These calculated values have been blurred a little, so none is exact

| Crystal | Symmetry | Case | Method | Remark | Result |
|---|---|---|---|---|---|
| hafnium orthosilicate (HfSiO$_{4}$) | I4$_{1}$/amd, no. 141 | V$_{Si}$–P$_{Si}$ center | approximate HSE06 | P_Si–v_Si(-3) may not be converged; P_Si–v_Si can rearrange into a lower defect; v_Si(-4) may not be converged; v_Si can rearrange into a lower defect | E$_{b}$ (positive means attraction) for P$_{Si}^{+}$ + V$_{Si}^{4-}$ -> (P$_{Si}$-V$_{Si}$)$^{3-}$ 0.71 eV |
| ordered zinc-blende In$_{0.5}$Ga$_{0.5}$As | P-4m2, no. 115 | W interstitial migration, +2 charge state, unpaired electrons: 2 | approximate HSE06 | The search reached its limit of time before it had tried every likely hop, so a lower path is likelier than usual; If the spin changes on the way, to 4 unpaired electrons, the barrier in HSE06 could be as low as 0.90 eV | migration energy for two-dimensional diffusion in the (0 0 1) plane 1.21 eV |
| rhombohedral lanthanum aluminum oxide | R-3c, no. 167 | Pt interstitial migration, +2 charge state | approximate r2SCAN | - | migration barrier in all three dimensions 3.76 eV |
| gallium(III) nitride (GaN) | - | vacancy-assisted diffusion of substitutional B on Ga sites, -3 charge state | approximate HSE06 | - | migration barrier in all three dimensions 2.32 eV |
| m-hafnium dioxide | - | N$_{i}$–H$_{i}$ center | approximate HSE06 | H_i–N_i can rearrange into a lower defect; N_i can rearrange into a lower defect | E$_{b}$ (positive means attraction) for H$_{i}^{+}$ + N$_{i}^{-}$ -> (H$_{i}$-N$_{i}$)$^{0}$ 1.67 eV |
| monoclinic ZrO2 | P21/c | Hf on Zr's site next to Si on Zr's site | approximate HSE06 | - | (+/0) thermodynamic transition level above the valence band edge 0.67 eV |
| indium gallium zinc oxide (InGaZnO$_{4}$) | P2/m, no. 10 | F$_{i}$–F$_{i}$ center, atomically ordered alloy | approximate HSE06 | - | (0/2-) thermodynamic transition level above the valence band edge 1.56 eV |
| θ-aluminium oxide | C2/m, no. 12 | Hf$_{Al}$–F$_{O}$ center | approximate HSE06 | - | (0/-) thermodynamic transition level above the valence band edge 5.52 eV |
| HfZrO4 | Pc | La on Zr's site next to La on Zr's site, an ordered alloy | approximate HSE06 | La_Zr–La_Zr(0) has rearranged away from the named sites; the host may rearrange around La_Zr–La_Zr(0) | E$_{b}$ (positive means attraction) for La$_{Zr}^{0}$ + La$_{Zr}^{0}$ -> (La$_{Zr}$-La$_{Zr}$)$^{0}$ 1.04 eV |
| α-quartz SiO2 | P3221 | C on Si's site next to Hf on Si's site | approximate HSE06 | C_Si–Hf_Si can rearrange into a lower defect | E$_{b}$ (positive means attraction) for C$_{Si}^{+}$ + Hf$_{Si}^{0}$ -> (C$_{Si}$-Hf$_{Si}$)$^{+}$ 0.98 eV |
| 4H-carborundum | - | V$_{C}$–O$_{C}$ center | approximate HSE06 | - | (4+/2+) thermodynamic transition level above the valence band edge 0.15 eV |
| elemental silver (Ag) | - | vacancy-assisted diffusion of substitutional Co on Ag sites | approximate r2SCAN | - | migration barrier in all three dimensions 0.75 eV |